Surrogate-model predictions (not simulated directly).

ML-r2SCAN gives the a-SiO₂–Zr₃In interface (remark: a learned potential made the glass) a rigid work of separation of 1.49 J/m².